Mn1 O6 Sr5 (C2/m), (111) face, from the bulk band edges
functional: ML-DFT-r2SCAN
ionization energy: 2.94 eV

Al3 As4 Tl1 (I-42m)
functional: ML-r²SCAN+rVV10
predicted band gap: 1.25 eV

C1 F7 I1 Nb1 (Cm)
functional: ML-DFT-r2SCAN
remark: without LO-TO splitting
top optical phonon: 1534 cm-1

Al1 Cu1 Hf4 N2 Sb2 (Cm)
functional: ML-r²SCAN+rVV10
bulk modulus: 118 GPa

Mg23 Pb1 S32 Zn8 (P-42m)
functional: ML-r²SCAN and r²SCAN+rVV10
static permittivity: 7.4

Al2 Sc2 W1 (P4/mbm)
functional: ML-DFT-r2SCAN
energy of formation: -0.20 eV/atom

Ge1 Rh2 Y3 (Pnma)
functional: ML-DFT-r2SCAN
energy of formation: -0.88 eV/atom

a-Ca2Sm2O5/4H-SiC interface
functional: ML-r²SCAN with hybrid band edges
remark: a learned potential made the glass; this method failed a lab check; 4f levels left out
electron barrier: -0.47 eV

Mg5 S1 Se3 Te1 (P1), S_Mg center
functional: ML-r²SCAN+rVV10 with HSE06 band edges
remark: further charges may be stable
transition level above valence band (+1/0): 0.77 eV

As1 Se2 (C2), Sb_Se center
functional: ML-r²SCAN+rVV10 with HSE06 band edges
remark: further charges may be stable
transition level above valence band (+1/0): 0.51 eV

Ca3 Cu9 O18 V5 Zn1 (P-3m1), (0001) face
functional: ML-DFT-r2SCAN
adsorption energy of CO by r2SCAN: -1.14 eV

Bi6 Sb4 Te15 (P-3), (0001) face
functional: ML-r²SCAN+rVV10
ionization energy: 5.30 eV

Ba1 La3 Pd4 Pt16 (P-6m2)
functional: ML-DFT-r2SCAN
predicted band gap: 0.00 eV

interface between crystalline PdRu and a-Al2O3, interfacial oxygen 7 nm⁻²
functional: ML-DFT-r2SCAN
remark: a learned potential made the glass; this method failed a lab check
effective work function: 6.39 eV

Co1 Fe2 Ni9 (P4/mmm)
functional: ML-DFT-r2SCAN
bulk modulus: 215 GPa

Eu1 O2 (Immm)
functional: ML-DFT-r2SCAN
remark: without LO-TO splitting
top optical phonon: 831 cm-1

Ba2NF(10-14)/ZnGa2O4(100) heterostructure
functional: ML-r²SCAN+rVV10 with HSE06 band edges
valence offset (film less substrate): 3.26 eV

Na2Al2W3TeO16 (Cmm2), neutral O vacancy, O-rich
functional: ML-DFT-r2SCAN
defect formation energy: 1.78 eV

Ba3SiO5(112)/cubic CdS(110) heterostructure
functional: ML-r²SCAN+rVV10 with HSE06 band edges
valence offset (film less substrate): 0.91 eV

Sn1 Zr2 (I4/mcm), (100) face
functional: ML-DFT-r2SCAN
work function: 3.65 eV

amorphous Fe oxide
functional: ML-r²SCAN+rVV10
remark: a learned potential made the glass
Young's modulus: 104 GPa

Mg1 V1 Zr2 (Fm-3m)
functional: ML-DFT-r2SCAN
plasma frequency: 2.56 eV

Al2 Cd1 S4 (Cmcm), (110) face
functional: ML-DFT-r2SCAN
surface energy: 0.38 J/m2

a-Hf0.9Lu0.1O1.95/GaP interface
functional: ML-r²SCAN with hybrid band edges
remark: a learned potential made the glass; this method failed a lab check
electron barrier: 1.53 eV

amorphous Al0.73Si0.16Y0.11O1.58
functional: ML-DFT-r2SCAN
remark: a learned potential made the glass
formation energy: -3.17 eV/atom

amorphous Ge28Si19Sb9Te44
functional: ML-r²SCAN with HSE06's shift
remark: a learned potential made the glass; this method failed a lab check
predicted Tauc gap: 0.62 eV

Al1 Mg4 Ru1 (Pmc21)
functional: ML-DFT-r2SCAN
shear modulus: 36.4 GPa

Tl2ReCl6 (Fm-3m)
functional: ML-r²SCAN+rVV10 and HSE06
static permittivity: 10.7

Cu8P9N18 (P-31m), (10-11) surface
functional: ML-DFT-r2SCAN
surface energy: 1.37 J/m2

amorphous Zn0.74Ti0.18In0.08O1.22
functional: ML-r²SCAN+rVV10
remark: a learned potential made the glass
density: 5.41 g/cm³

Ca2 Cd2 O12 Si3 Zr1 (C2)
functional: ML-DFT-r2SCAN
electronic permittivity: 3.34

Cs1 Pd2 S3 (P213)
functional: ML-DFT-HSE06
electronic permittivity: 7.16